These calculated values have been blurred a little, so none is exact.

The value we adopt for the approximate DFT-r2SCAN migration barrier for 3D percolation of diffusion of interstitial Pt in rhombohedral Al2O3 (alumina) (#167, corundum, q = 0) (remark: r2SCAN's barrier changed by +0.32 eV from the smaller supercell to the larger, so it may not be converged in the cell's size) is about 1.07 eV.
The approximate DFT-r2SCAN migration barrier for 3D percolation for vacancy-assisted diffusion of substitutional N on P sites in cubic InP (indium phosphide) (#216, zinc-blende, q = -1) is 2.10 eV.
For diffusion of interstitial F in rhombohedral Al2O3 (alumina) (#167, corundum, q = -1), the migration barrier for 3D percolation at the approximate DFT-HSE06 level of theory is 2.26 eV.
Property: [0 1 0] migration barrier; system: diffusion of interstitial Sb in orthorhombic YF3 (yttrium fluoride) (#62, orthorhombic, q = +3); approximate DFT-HSE06 value: about 1.21 eV.
Within the approximate DFT-r2SCAN approximation, the [0 0 1] migration barrier for Cu migration by the interstitial mechanism in GeO2 (P42/mnm, rutile, charge +2, unpaired electrons: 1) takes the value about 0.29 eV.
Approximate DFT-HSE06 | diffusion of interstitial Be in trigonal SiO2 (silica) (#154, α-quartz, q = +2) | [0 0 1] migration barrier | 0.07 eV
Q: What is the approximate DFT-r2SCAN migration barrier for 3D percolation for diffusion of interstitial Ti in cubic GaAs (gallium arsenide) (#216, zinc-blende, q = +1, unpaired electrons: 3)? A: 1.78 eV.
Here the [1 0 0] migration barrier for Sn migration by the interstitial mechanism in TiO2 (P42/mnm, rutile, charge +4) is given by approximate DFT-r2SCAN as 1.5 eV.
For diffusion of interstitial As in cubic CdTe (cadmium telluride) (#216, zinc-blende, q = -1), the approximate DFT-HSE06 migration barrier for 3D percolation is about 0.43 eV.
Method: approximate DFT-HSE06; property: [0 0 1] migration barrier; structure: diffusion of interstitial Co in tetragonal TiO2 (titanium dioxide) (#136, rutile, q = +3) (remark: 1 of the search's elastic bands or relaxations gave no result, which could hide a lower path; The test that the top is a first-order saddle didn't settle; At the highest saddle the closed shell isn't the lowest electronic state; If the spin changes on the way, to 2 unpaired electrons, the barrier in r2SCAN could be as low as 1.09 eV; If the spin changes on the way, to 2 unpaired electrons, the barrier in HSE06 could be as low as 0.88 eV; If the spin changes on the way, to 4 unpaired electrons, the barrier in r2SCAN in the smaller cell could be as low as 1.37 eV); value: about 2.6 eV.
Our approximate DFT-r2SCAN estimate of the migration barrier for 3D percolation for vacancy-assisted diffusion of substitutional S on N sites in hexagonal Si3N4 (silicon nitride) (#176, β-phase, q = +2) is about 5.31 eV.
